Estimated by a model fitted to DFT

alpha-quartz SiO2 (space group P3221), Ga on Si's site next to Li on Si's site; surrogate HSE06; binding energy of the pair in charge state -2 0.1 eV
cubic BN, nearest-neighbor pair of P substituting for N and a Ge atom occupying a B site; ML-estimated HSE06; binding energy for E_F pinned at mid-gap -0.25 eV
β-gallium sesquioxide, N substitutional on O neighboring vanadium in an interstitial position; ML-estimated HSE06; association energy (N_{O}^-1 + vanadium_{i}^+1 -> (N_{O}-vanadium_{i})^0, positive = bound) 0.83 eV
InGaZnO4 (space group P2/m), In vacancy paired with a V_In vacancy, an ordered alloy; ML-estimated HSE06 (remark: shallow levels aren't counted); thermodynamic -4/-5 level above the valence band 2.41 eV
Cu2O (space group Pn-3m), zirconium substituting for copper next to a chlorine atom at an interstitial site; ML-estimated HSE06; binding energy at E_F = the conduction band's bottom 0.62 eV
silicon, O_i defect next to one Ni atom in an interstitial position; ML-estimated HSE06; binding energy with the Fermi level at the valence band's top 0.36 eV
bixbyite In2O3, K_In-Zr_In pair; ML-HSE06; neutral binding energy 2.37 eV
wurtzite ZnO (space group P63mc), V_Zn vacancy next to a F_i interstitial; ML-estimated HSE06 (remark: shallow levels aren't counted); location of ε(0/-1) above the valence band edge 0.89 eV
ZrO2 (space group P21/c), migration of interstitial sodium, monoclinic, charge +1; ML-r2SCAN; hopping barrier for long-range diffusion 2.33 eV
4H-SiC, diffusing Ta interstitials in the +3 charge state; ML-predicted r2SCAN; energy barrier for diffusion (excluding formation) 2.33 eV
wurtzite GaN, nearest-neighbour configuration of Y occupying one Ga site and one Li atom in place of a host Ga atom; ML-HSE06; binding energy (positive if they attract) (between neutral defects) 0.35 eV
ZB GaAs, Cd_Ga-As_i complex; ML-HSE06 (remark: shallow levels aren't counted); ε(0/-1) − E_V 1.14 eV
quartz-type GeO2, one Na atom in an interstitial position adjacent to the Nb_Ge substitutional defect; ML-HSE06 (remark: shallow levels aren't counted); E(+1/0) − E_VBM 4.25 eV
zinc-blende CdTe (space group F-43m), Be on Cd's site next to interstitial vanadium (V, which isn't a vacancy); surrogate DFT-HSE06 (remark: shallow levels aren't counted); transition level above valence band (+2/+1) 0.5 eV
anatase TiO2, 1NN complex of a vacancy left by a missing Ti atom with the In_Ti substitutional defect; estimated HSE06 (remark: shallow levels aren't counted); 0/-1 ionization level above the VBM 1.07 eV
zinc-blende InP (space group F-43m), Cd on In's site next to Cu on In's site; surrogate HSE06 (remark: shallow levels aren't counted); ε(-2/-3) − E_V 0.91 eV
polar orthorhombic HfO2, nearest-neighbor pair of a Co atom at an interstitial site and a missing Hf atom; ML-predicted HSE06; binding energy (positive if they attract) (Fermi level at the conduction band's bottom) 0.51 eV
romarchite (SnO), In_Sn-Y_Sn complex; estimated HSE06; Fermi-level-dependent binding energy at mid-gap 0.24 eV
GaSb (space group F-43m), +2 state of diffusing W interstitials, zinc-blende; surrogate r2SCAN; kinetic barrier to long-range diffusion 1.1 eV
Ir (space group Fm-3m), Au hopping via vacancies, fcc, on Ir's site, paired with a vacancy of Ir; surrogate r2SCAN; long-range migration barrier 2.51 eV
BAs (space group F-43m), barium hopping via vacancies, zinc-blende, on B's site, paired with a vacancy of B, charge +2; surrogate r2SCAN; kinetic barrier to long-range diffusion 3.94 eV
zircon-type HfSiO4, Re-on-Hf substitution in the first coordination shell of F on the O sublattice; ML-predicted HSE06 (remark: shallow levels aren't counted); -1/-2 transition level relative to the CBM (downward) 1.61 eV
HfZrO4 (space group Pc), Al_Hf-Ca_Zr pair, an ordered alloy; surrogate HSE06; binding energy (positive if they attract) (Fermi level at the conduction band's bottom) -0.07 eV
AlAs, Sn on interstitial sites in charge state +4, zinc-blende; ML-estimated r2SCAN; long-range migration barrier 2.29 eV
periclase (MgO), Fe_Mg-F_i complex; ML-estimated HSE06 (remark: shallow levels aren't counted); -1/-2 charge-state transition energy above the VBM 6.44 eV
AlN (space group P63mc), Hf migration by the interstitial mechanism, wurtzite, charge +2; ML-estimated r2SCAN; diffusion barrier 2.04 eV
zircon-type ZrSiO4, complex of a Hf_Si substitution and a vacancy on the O site; ML-HSE06; binding energy evaluated at the valence band's top 0.66 eV
α-Ge, N_Ge-Be_i pair; ML-HSE06 (remark: shallow levels aren't counted); thermodynamic +1/-1 level above the valence band 0.58 eV
NiSi (space group Pnma), In migration by the vacancy mechanism, orthorhombic, on Si's site, paired with a vacancy of Si; ML-predicted r2SCAN; migration barrier 1.94 eV
C (space group Fd-3m), vanadium migration by the interstitial mechanism, diamond-cubic, charge +2; estimated HSE06; migration barrier 2.36 eV
bulk 2H-WSe$_{2}$, vanadium hopping between interstitial positions, q=+3; ML-estimated r2SCAN meta-GGA; migration barrier 1.42 eV
zinc-blende ZnS, Si substituting for S beside a C atom occupying a S site; ML-predicted HSE06; binding energy for E_F pinned at mid-gap 1 eV